Q: What does ML-r2SCAN meta-GGA give for Mg3TaNbO8 (magnesium tantalum niobium oxide) (R-3m) (300 K)?
A: The median free path (heat carriers) is 46 nm.

Q: What does ML-r2SCAN meta-GGA give for Mg2SnCN4 (Imm2) (300 K)?
A: The median free path (heat carriers) is 91 nm.

Q: What does ML-r²SCAN+rVV10 give for TaS2Br2 (C2/m) (300 K)?
A: The median free path (heat carriers) is 51 nm.

Q: What does ML-r2SCAN meta-GGA give for Ho2GeO5 (P21/c) (at 300 K)?
A: The median free path (heat carriers) is 30 nm.

Task: estimate the ML-r2SCAN meta-GGA result for Ba3Sr4Ca4BeSb4As4 (Cmc2_1) (300 K).
Answer: median free path (heat carriers) 24 nm

Task: estimate the ML-r²SCAN+U result for InMn(TeO4)2 (C2/m) (300 K).
Answer: median free path (heat carriers) 26 nm

Q: What does ML-r²SCAN+U give for Sr2LaScO5 (P212121) (at 300 K)?
A: The median free path (heat carriers) is 19 nm.

Q: What does ML-r²SCAN+U give for KMnSn3O8 (potassium manganese tin oxide) (Cm) (300 K)?
A: The median free path (heat carriers) is 25 nm.

Task: estimate the ML-r2SCAN meta-GGA result for strontium selenate (P2/c) (300 K).
Answer: median free path (heat carriers) 9 nm

Q: What does ML-r²SCAN+rVV10 give for CuGaTeSe (P3) (300 K)?
A: The median free path (heat carriers) is 145 nm.

Task: estimate the ML-r²SCAN+rVV10 result for RbNaSe (P4/nmm) (at 300 K).
Answer: median free path (heat carriers) 13 nm

Q: What does ML-r2SCAN meta-GGA give for Mn3CrO6 (manganese chromium oxide) (R-3) (300 K)?
A: The median free path (heat carriers) is 51 nm.

Q: What does ML-r2SCAN meta-GGA give for LaScGe2O7 (C2) (300 K)?
A: The median free path (heat carriers) is 19 nm.

Q: What does ML-r2SCAN meta-GGA give for SrCaAlAsC (Cmc2_1) (300 K)?
A: The median free path (heat carriers) is 33 nm.

Task: estimate the ML-r²SCAN+rVV10 result for MnIn4As4S (R3m) (300 K).
Answer: median free path (heat carriers) 191 nm

Task: estimate the ML-r²SCAN+rVV10 result for ScInGeS4 (Cmc2_1) (300 K).
Answer: median free path (heat carriers) 6 nm

Q: What does ML-r2SCAN meta-GGA give for Lu2ZnO4 (lutetium zinc oxide) (C2/m) (300 K)?
A: The median free path (heat carriers) is 30 nm.

Task: estimate the ML-r²SCAN+U result for SrCoGaO4 (P-1) (at 300 K).
Answer: median free path (heat carriers) 33 nm

Task: estimate the ML-r2SCAN meta-GGA result for Zn2BiAlS5 (zinc bismuth aluminum sulfide) (Cmc2_1) (300 K).
Answer: median free path (heat carriers) 65 nm

Q: What does ML-r²SCAN+U give for PbOF (P4_12_12) (300 K)?
A: The median free path (heat carriers) is 14 nm.

Q: What does ML-r²SCAN+U give for Ba3LaMn2W2O12 (P1) (300 K)?
A: The median free path (heat carriers) is 27 nm.

Task: estimate the ML-r2SCAN meta-GGA result for Na2GdTlSi2O8 (P21) (at 300 K).
Answer: median free path (heat carriers) 18 nm

Task: estimate the ML-r²SCAN+rVV10 result for CrTe2S7 (C2) (300 K).
Answer: median free path (heat carriers) 12 nm

Q: What does ML-r2SCAN meta-GGA give for La2FeO4 (lanthanum iron oxide) (Cmce) (300 K)?
A: The median free path (heat carriers) is 11 nm.

Task: estimate the ML-r2SCAN meta-GGA result for ZnHf2O5 (zinc hafnium oxide) (P6_3/mmc) (300 K).
Answer: median free path (heat carriers) 21 nm

Task: estimate the ML-r2SCAN meta-GGA result for Na2NbPuN4 (sodium niobium plutonium nitride) (C2/c) (300 K).
Answer: median free path (heat carriers) 27 nm

Task: estimate the ML-r2SCAN meta-GGA result for calcium tellurate (Cmmm) (300 K).
Answer: median free path (heat carriers) 38 nm

Q: What does ML-r2SCAN meta-GGA give for Na2PdP2O7 (C2/c) (300 K)?
A: The median free path (heat carriers) is 19 nm.

Task: estimate the ML-r²SCAN+rVV10 result for cotunnite-type europium(II) chloride (300 K).
Answer: median free path (heat carriers) 9 nm

Q: What does ML-r2SCAN meta-GGA give for CaZnHf2N4 (calcium zinc hafnium nitride) (Cmcm) (300 K)?
A: The median free path (heat carriers) is 10 nm.

Q: What does ML-r2SCAN meta-GGA give for Y4N2TeS2 (C2/m) (300 K)?
A: The median free path (heat carriers) is 32 nm.

Task: estimate the ML-r2SCAN meta-GGA result for CaB2C2 (I4/mcm) (300 K).
Answer: median free path (heat carriers) 28 nm